Sm2S3 in Ia-3 | ML-r2SCAN+rVV10 | C12 55 GPa
Co₆Sr₃BaGe₅P₅ in I4mm, tetragonal | ML-r²SCAN | C12 48 GPa
Y₅SbSn₄ in I4/mmm, tetragonal | ML-r2SCAN+rVV10 | C12 60 GPa
SrBrCoF6 in C2 | ML-r2SCAN+U and HSE06 | C12 26 GPa